SrSn0.75Ge0.25O3/KNb0.5Sb0.5O3 on LaInO3(001) by an ML model of a dielectric-dependent hybrid + SOC (remark: this method failed a lab check) -> barrier height for electrons going from SrSn₀.₇₅Ge₀.₂₅O₃ to KNb₀.₅Sb₀.₅O₃ 0.54 eV
CaZrO3/K0.5Ag0.5TaO3 on SrTiO3(001) by an ML model of a dielectric-dependent hybrid + SOC (remark: this method failed a lab check) -> barrier height for electrons going from CaZrO₃ to K₀.₅Ag₀.₅TaO₃ -2.11 eV
β-AlIn₀.₂₅Ga₀.₇₅O₃–β-(Al₀.₇₅Ga₀.₂₅)₂O₃ heterointerface, pseudomorphic on β-Ga₂O₃(2̄01) by an ML model of a dielectric-dependent hybrid + SOC (remark: this method failed a lab check) -> barrier height for electrons going from β-AlIn₀.₂₅Ga₀.₇₅O₃ to β-Al₁.₅Ga₀.₅O₃ 0.55 eV
β-Al₀.₂₅In₀.₂₅Ga₁.₅O₃–β-(Al₀.₇₅In₀.₂₅)₂O₃ heterointerface, pseudomorphic on β-In₀.₂₅Ga₁.₇₅O₃(010) by an ML model of a dielectric-dependent hybrid + SOC (remark: this method failed a lab check) -> barrier height for electrons going from β-Al₀.₂₅In₀.₂₅Ga₁.₅O₃ to β-Al₁.₅In₀.₅O₃ 0.83 eV
β-Al0.5Ga1.5O3/β-AlIn0.5Ga0.5O3 on β-Ga2O3(010) by an ML model of a dielectric-dependent hybrid + SOC (remark: this method failed a lab check) -> barrier height for electrons going from β-Al₀.₅Ga₁.₅O₃ to β-AlIn₀.₅Ga₀.₅O₃ -0.44 eV
KNbO₃–K₀.₅Ag₀.₅Nb₀.₅Sb₀.₅O₃ heterointerface, pseudomorphic on GdScO₃(001) by an ML model of a dielectric-dependent hybrid + SOC (remark: this method failed a lab check) -> barrier height for electrons going from KNbO₃ to K₀.₅Ag₀.₅Nb₀.₅Sb₀.₅O₃ 1.21 eV
BaTiO₃–PbZr₀.₇₅Hf₀.₂₅O₃ heterointerface, pseudomorphic on SrSnO₃(001) by an ML model of a dielectric-dependent hybrid + SOC (remark: this method failed a lab check) -> barrier height for electrons going from BaTiO₃ to PbZr₀.₇₅Hf₀.₂₅O₃ 0.65 eV
Y₀.₅Bi₀.₅Ga₀.₂₅Lu₀.₇₅O₃–AgTa₀.₂₅Nb₀.₇₅O₃ heterointerface, pseudomorphic on SrSnO₃(001) by an ML model of a dielectric-dependent hybrid + SOC (remark: this method failed a lab check) -> barrier height for electrons going from Y₀.₅Bi₀.₅Ga₀.₂₅Lu₀.₇₅O₃ to AgTa₀.₂₅Nb₀.₇₅O₃ -1.96 eV
K₀.₅Na₀.₅SbO₃–PbTiO₃ heterointerface, pseudomorphic on LSAT(001) by an ML model of a dielectric-dependent hybrid + SOC (remark: this method failed a lab check) -> barrier height for electrons going from K₀.₅Na₀.₅SbO₃ to PbTiO₃ 1.53 eV
β-Al₀.₇₅In₀.₂₅GaO₃–β-Al₀.₇₅In₀.₅Ga₀.₇₅O₃ heterointerface, pseudomorphic on β-Al₁.₂₅Ga₀.₇₅O₃(010) by an ML model of a dielectric-dependent hybrid + SOC (remark: this method failed a lab check) -> barrier height for electrons going from β-Al₀.₇₅In₀.₂₅GaO₃ to β-Al₀.₇₅In₀.₅Ga₀.₇₅O₃ -0.64 eV
β-Al0.25In0.5Ga1.25O3/β-Al1.25In0.25Ga0.5O3 on β-Al1.25In0.5Ga0.25O3(−201) by an ML model of a dielectric-dependent hybrid + SOC (remark: this method failed a lab check) -> barrier height for electrons going from β-Al₀.₂₅In₀.₅Ga₁.₂₅O₃ to β-Al₁.₂₅In₀.₂₅Ga₀.₅O₃ 0.72 eV
BaZrO₃–Sr₀.₅Ca₀.₅SnO₃ heterointerface, pseudomorphic on SrTiO₃(001) by an ML model of a dielectric-dependent hybrid + SOC (remark: this method failed a lab check) -> barrier height for electrons going from BaZrO₃ to Sr₀.₅Ca₀.₅SnO₃ -0.72 eV
KTa₀.₂₅Nb₀.₇₅O₃–SrHfO₃ heterointerface, pseudomorphic on AgNbO₃(001) by an ML model of a dielectric-dependent hybrid + SOC (remark: this method failed a lab check) -> barrier height for electrons going from KTa₀.₂₅Nb₀.₇₅O₃ to SrHfO₃ 3.04 eV
YAlO₃–KTa₀.₅Sb₀.₅O₃ heterointerface, pseudomorphic on SrZrO₃(001) by an ML model of a dielectric-dependent hybrid + SOC (remark: this method failed a lab check) -> barrier height for electrons going from YAlO₃ to KTa₀.₅Sb₀.₅O₃ -1.93 eV
SrSnO₃–La₀.₅Bi₀.₅YO₃ heterointerface, pseudomorphic on PbHfO₃(001) by an ML model of a dielectric-dependent hybrid + SOC (remark: this method failed a lab check) -> barrier height for electrons going from SrSnO₃ to La₀.₅Bi₀.₅YO₃ 1.53 eV
AgTaO3/BaSnO3 on YGa0.75Lu0.25O3(001) by an ML model of a dielectric-dependent hybrid + SOC (remark: this method failed a lab check) -> barrier height for electrons going from AgTaO₃ to BaSnO₃ -0.56 eV
β-AlIn₀.₂₅Ga₀.₇₅O₃–β-Al₀.₇₅In₀.₅Ga₀.₇₅O₃ heterointerface, pseudomorphic on β-Al₀.₂₅Ga₁.₇₅O₃(001) by an ML model of a dielectric-dependent hybrid + SOC (remark: this method failed a lab check) -> barrier height for electrons going from β-AlIn₀.₂₅Ga₀.₇₅O₃ to β-Al₀.₇₅In₀.₅Ga₀.₇₅O₃ -0.51 eV
KNbO3/Ba0.5Pb0.5HfO3 on PbZrO3(001) by an ML model of a dielectric-dependent hybrid + SOC (remark: this method failed a lab check) -> barrier height for electrons going from KNbO₃ to Ba₀.₅Pb₀.₅HfO₃ 1.80 eV
LaInO₃–BaSnO₃ heterointerface, pseudomorphic on LaScO₃(001) by an ML model of a dielectric-dependent hybrid + SOC (remark: this method failed a lab check) -> barrier height for electrons going from LaInO₃ to BaSnO₃ -2.24 eV
β-(Al₀.₇₅In₀.₂₅)₂O₃–β-AlIn₀.₂₅Ga₀.₇₅O₃ heterointerface, pseudomorphic on β-Al₀.₇₅Ga₁.₂₅O₃(2̄01) by an ML model of a dielectric-dependent hybrid + SOC (remark: this method failed a lab check) -> barrier height for electrons going from β-Al₁.₅In₀.₅O₃ to β-AlIn₀.₂₅Ga₀.₇₅O₃ -0.34 eV
β-Al₀.₂₅In₀.₂₅Ga₁.₅O₃–β-(Al₀.₂₅Ga₀.₇₅)₂O₃ heterointerface, pseudomorphic on β-AlIn₀.₅Ga₀.₅O₃(010) by an ML model of a dielectric-dependent hybrid + SOC (remark: this method failed a lab check) -> barrier height for electrons going from β-Al₀.₂₅In₀.₂₅Ga₁.₅O₃ to β-Al₀.₅Ga₁.₅O₃ 0.44 eV
BaTi0.5Ge0.5O3/Ba0.5Sr0.5ZrO3 on PrScO3(001) by an ML model of a dielectric-dependent hybrid + SOC (remark: this method failed a lab check) -> barrier height for electrons going from BaTi₀.₅Ge₀.₅O₃ to Ba₀.₅Sr₀.₅ZrO₃ 0.87 eV
NaSbO₃–K₀.₅Ag₀.₅NbO₃ heterointerface, pseudomorphic on SrHfO₃(001) by an ML model of a dielectric-dependent hybrid + SOC (remark: this method failed a lab check) -> barrier height for electrons going from NaSbO₃ to K₀.₅Ag₀.₅NbO₃ 0.84 eV
AgTa₀.₇₅Nb₀.₂₅O₃–Sr₀.₅Pb₀.₅HfO₃ heterointerface, pseudomorphic on PbSnO₃(001) by an ML model of a dielectric-dependent hybrid + SOC (remark: this method failed a lab check) -> barrier height for electrons going from AgTa₀.₇₅Nb₀.₂₅O₃ to Sr₀.₅Pb₀.₅HfO₃ 1.52 eV
β-Al0.25Ga1.75O3/β-Al0.25In0.5Ga1.25O3 on β-Al1.25In0.25Ga0.5O3(−201) by an ML model of a dielectric-dependent hybrid + SOC (remark: this method failed a lab check) -> barrier height for electrons going from β-Al₀.₂₅Ga₁.₇₅O₃ to β-Al₀.₂₅In₀.₅Ga₁.₂₅O₃ -0.26 eV
β-Al₀.₅In₀.₅GaO₃–β-(Al₀.₃₇₅Ga₀.₆₂₅)₂O₃ heterointerface, pseudomorphic on β-Al₀.₅In₀.₅GaO₃(010) by an ML model of a dielectric-dependent hybrid + SOC (remark: this method failed a lab check) -> barrier height for electrons going from β-Al₀.₅In₀.₅GaO₃ to β-Al₀.₇₅Ga₁.₂₅O₃ 0.70 eV
BaSn₀.₅Ti₀.₅O₃–LaSc₀.₇₅In₀.₂₅O₃ heterointerface, pseudomorphic on SrTi₀.₇₅Ge₀.₂₅O₃(001) by an ML model of a dielectric-dependent hybrid + SOC (remark: this method failed a lab check) -> barrier height for electrons going from BaSn₀.₅Ti₀.₅O₃ to LaSc₀.₇₅In₀.₂₅O₃ 1.76 eV
β-(Al₀.₃₇₅Ga₀.₆₂₅)₂O₃–β-Al₀.₂₅In₀.₂₅Ga₁.₅O₃ heterointerface, pseudomorphic on β-Al₀.₇₅In₀.₅Ga₀.₇₅O₃(010) by an ML model of a dielectric-dependent hybrid + SOC (remark: this method failed a lab check) -> barrier height for electrons going from β-Al₀.₇₅Ga₁.₂₅O₃ to β-Al₀.₂₅In₀.₂₅Ga₁.₅O₃ -0.70 eV
KTaO₃–La₀.₅Y₀.₅LuO₃ heterointerface, pseudomorphic on Ca₀.₅Pb₀.₅SnO₃(001) by an ML model of a dielectric-dependent hybrid + SOC (remark: this method failed a lab check) -> barrier height for electrons going from KTaO₃ to La₀.₅Y₀.₅LuO₃ 3.24 eV
β-Al0.75In0.25GaO3/β-Al1.5In0.25Ga0.25O3 on β-AlIn0.5Ga0.5O3(010) by an ML model of a dielectric-dependent hybrid + SOC (remark: this method failed a lab check) -> barrier height for electrons going from β-Al₀.₇₅In₀.₂₅GaO₃ to β-Al₁.₅In₀.₂₅Ga₀.₂₅O₃ 0.44 eV
K0.5Ag0.5NbO3/KTa0.75Nb0.25O3 on SrTiO3(001) by an ML model of a dielectric-dependent hybrid + SOC (remark: this method failed a lab check) -> barrier height for electrons going from K₀.₅Ag₀.₅NbO₃ to KTa₀.₇₅Nb₀.₂₅O₃ 0.32 eV
Sr0.5Pb0.5SnO3/Ba0.5Sr0.5ZrO3 on KNbO3(001) by an ML model of a dielectric-dependent hybrid + SOC (remark: this method failed a lab check) -> barrier height for electrons going from Sr₀.₅Pb₀.₅SnO₃ to Ba₀.₅Sr₀.₅ZrO₃ 1.24 eV